Predictions of a model fitted to DFT for materials that may not exist (not simulated directly)

When MgNiAu₄O₈ (space group I4₁/amd) is calculated with ML-r2SCAN, the conduction-band effective mass is 1.11 m_e. When PdPt₄ (space group Immm) is calculated with ML-r2SCAN, the incompressibility is 251 GPa. When a (1 0 3)-oriented surface of ScAgTe₂ (space group P2₁2₁2₁) (from the bulk band edges) is calculated with ML-HSE06, the E_vac − E_VBM is 5.30 eV. When PbZn7Hg8O16 (space group C2/m) is calculated with ML-r2SCANh, the static ε_r is 11.5. We ran ML-r2SCAN on Ag2HfTe3 (space group Cmce) and found that its high-frequency dielectric constant is 12.2. When Rb₂Ga₂As₂O₇ (space group P3̄m1) is calculated with ML-HSE06, the predicted energy gap is 5.46 eV. When a (1 0 0)-oriented surface of Tl₉GdTe₆ (space group I4/m) is calculated with ML-r2SCAN+rVV10, the E_vac − E_VBM is 4.22 eV. When MgAlNbS4 (space group R-3) is calculated with ML-r2SCAN, the hole effective mass is 1.39 m_e. When Pu₂TeCl₂ (space group R3̄m) is calculated with ML-r2SCAN+rVV10, the formation energy is -1.98 eV per atom. When RbScFe₄CTeSe₅ (space group Cm) is calculated with ML-r2SCAN+rVV10, the formation energy is -0.63 eV per atom. We ran ML-r2SCAN on Fe₃Ni₃Pd₂Se₁₂ (space group P3̄m1) and found that its predicted energy gap is 0.00 eV. We ran ML-r2SCAN on HfZr3Ge2C2 (space group P3m1) and found that its free-carrier plasma frequency is 4.63 eV.